ML-r2SCAN with HSE06 band edges predicts that N on O's site in Na4GeO4 (P-1) (remark: further charges may be stable) has an ε(1+/0) − Ev of 1.3 eV.